Rough figures, taken from calculations and perturbed at random

{"formula": "diamond (carbon)", "case": "C vacancy next to interstitial H (v(C)–H(i))", "xc": "approximate HSE", "pair binding energy (positive = bound) for v(C)^{-} + H(i)^{0} → (v(C)-H(i))^{-} [eV]": 6.25}
{"formula": "aluminum nitride (AlN)", "case": "Ca-on-Al substitution next to a Ca-on-Al substitution (Ca(Al)–Ca(Al))", "xc": "approximate HSE", "pair binding energy (positive = bound) for Ca(Al)^{-} + Ca(Al)^{-} → (Ca(Al)-Ca(Al))^{2-} [eV]": -0.45}
{"formula": "4H-silicon carbide", "case": "As-on-Si substitution next to a Ga-on-Si substitution (As(Si)–Ga(Si))", "xc": "approximate HSE", "pair binding energy (positive = bound) for neutral pair from neutral constituents [eV]": 3.33}
{"formula": "silicon (Si)", "case": "substitutional Al dopant next to interstitial F (Al(Si)–F(i))", "xc": "approximate HSE", "pair binding energy (positive = bound) for neutral pair from neutral constituents [eV]": 2.19}
{"formula": "gallium nitride (GaN)", "case": "Fe-on-Ga substitution next to interstitial Be (Fe(Ga)–Be(i))", "xc": "approximate HSE", "pair binding energy (positive = bound) for Fe(Ga)^{-} + Be(i)^{2+} → (Fe(Ga)-Be(i))^{+} [eV]": 1.7}
{"formula": "IGZO (InGaZnO4)", "sg": "#10", "case": "Al-on-Zn substitution next to an O vacancy defect (Al(Zn)–v(O)), chemically ordered alloy", "xc": "approximate HSE", "pair binding energy (positive = bound) for EF at the VBM [eV]": -0.58}
{"formula": "monoclinic hafnium oxide", "case": "Ca-on-Hf substitution next to a Nb-on-Hf substitution (Ca(Hf)–Nb(Hf))", "xc": "approximate HSE", "remark": "the host may rearrange around Ca_Hf–Nb_Hf(+1); the host may rearrange around Ca_Hf(0)", "pair binding energy (positive = bound) for Ca(Hf)^{0} + Nb(Hf)^{+} → (Ca(Hf)-Nb(Hf))^{+} [eV]": 0.11}
{"formula": "HZO (HfZrO4)", "sg": "#7", "case": "Sr-on-Hf substitution next to a Ta-on-Hf substitution (Sr(Hf)–Ta(Hf)), chemically ordered alloy", "xc": "approximate HSE", "pair binding energy (positive = bound) for Sr(Hf)^{2-} + Ta(Hf)^{0} → (Sr(Hf)-Ta(Hf))^{2-} [eV]": 0.34}
{"formula": "magnesium oxide (MgO)", "case": "Al-on-Mg substitution next to a Mg vacancy defect (Al(Mg)–v(Mg))", "xc": "approximate HSE", "pair binding energy (positive = bound) for Al(Mg)^{+} + v(Mg)^{0} → (Al(Mg)-v(Mg))^{+} [eV]": 0.73}
{"formula": "diamond-cubic Ge", "sg": "Fd-3m", "case": "N on Ge's site next to a vacancy of Ge", "xc": "approximate HSE", "pair binding energy (positive = bound) for N(Ge)^{-} + v(Ge)^{2-} → (N(Ge)-v(Ge))^{3-} [eV]": 1.73}
{"formula": "alpha-alumina", "sg": "#167", "case": "C-on-Al substitution next to a C-on-O substitution (C(Al)–C(O))", "xc": "approximate HSE", "remark": "the host may rearrange around C_Al–C_O(+4); a level of C_Al–C_O may be missing", "pair binding energy (positive = bound) for C(Al)^{+} + C(O)^{3+} → (C(Al)-C(O))^{4+} [eV]": 2.78}
{"formula": "monoclinic zirconia", "case": "Cl-on-O substitution next to a Sr-on-Zr substitution (Cl(O)–Sr(Zr))", "xc": "approximate HSE", "pair binding energy (positive = bound) for Cl(O)^{0} + Sr(Zr)^{2-} → (Cl(O)-Sr(Zr))^{2-} [eV]": 1.11}
{"formula": "hafnon (hafnium silicate)", "case": "Al-on-Si substitution next to an O vacancy defect (Al(Si)–v(O))", "xc": "approximate HSE", "pair binding energy (positive = bound) for Al(Si)^{-} + v(O)^{2-} → (Al(Si)-v(O))^{3-} [eV]": -1.77}
{"formula": "bixbyite indium oxide", "sg": "#206", "case": "Mo-on-In substitution next to an In vacancy defect (Mo(In)–v(In))", "xc": "approximate HSE", "pair binding energy (positive = bound) for Mo(In)^{+} + v(In)^{-} → (Mo(In)-v(In))^{0} [eV]": 3.23}
{"formula": "hexagonal lanthanum oxide", "case": "Ge-on-La substitution next to a La vacancy defect (Ge(La)–v(La))", "xc": "approximate HSE", "remark": "the host may rearrange around Ge_La–v_La(0); Ge_La–v_La can rearrange into a lower defect; the host may rearrange around v_La(0)", "pair binding energy (positive = bound) for neutral pair from neutral constituents [eV]": 3.8}
{"formula": "CuAu-I ordered InGaAs2", "case": "Si-on-In substitution next to an As vacancy defect (Si(In)–v(As)), chemically ordered alloy", "xc": "approximate HSE", "pair binding energy (positive = bound) for Si(In)^{+} + v(As)^{+} → (Si(In)-v(As))^{2+} [eV]": -0.68}
{"formula": "sinoite (disilicon dinitride oxide)", "case": "Si vacancy defect next to interstitial H (v(Si)–H(i))", "xc": "approximate HSE", "remark": "the host may rearrange around v_Si–H_i(-1); the host may rearrange around v_Si(-2); v_Si can rearrange into a lower defect", "pair binding energy (positive = bound) for v(Si)^{2-} + H(i)^{+} → (v(Si)-H(i))^{-} [eV]": 3.21}
{"formula": "rutile titanium dioxide", "sg": "#136", "case": "Al-on-Ti substitution next to a Mg-on-Ti substitution (Al(Ti)–Mg(Ti))", "xc": "approximate HSE", "remark": "sensitive to the host's soft mode; the host may rearrange around Al_Ti–Mg_Ti(+1)", "pair binding energy (positive = bound) for Al(Ti)^{+} + Mg(Ti)^{0} → (Al(Ti)-Mg(Ti))^{+} [eV]": 0.97}
{"formula": "zinc selenide (ZnSe)", "case": "Li-on-Zn substitution next to a Zn vacancy defect (Li(Zn)–v(Zn))", "xc": "approximate HSE", "remark": "Li_Zn–v_Zn can rearrange into a lower defect", "pair binding energy (positive = bound) for Li(Zn)^{-} + v(Zn)^{0} → (Li(Zn)-v(Zn))^{-} [eV]": 0.51}